compound & symmetry & theory & remark & result \\
\hline
monoclinic Ba2AgZn6Al & C2/m & ML-r2SCAN meta-GGA & - & formation energy -0.18 eV per atom \\
orthorhombic Pt2Zn5Nb(0 1 0) slab & Pbam & ML-r2SCAN meta-GGA & - & workfunction 4.26 eV \\
triclinic C16H24Mn2N2O10 & P-1 & ML-r²SCAN+rVV10 & - & me* 8.2 mₑ \\
P6/mmm YGa2(0001) on P63/mmc Cd(0001) & - & ML-r²SCAN+rVV10 & this method failed a lab check & ideal work of separation 2.03 J/m2 \\